# Learned estimates of DFT results for known or invented materials

When amorphous Zr77Te23 oxide is calculated with ML-r²SCAN (remark: a learned potential made the glass), the low-frequency dielectric constant is 21.3.

We ran ML-r²SCAN on amorphous B74Ge26 oxide (remark: a learned potential made the glass) and found that its low-frequency dielectric constant is 4.05.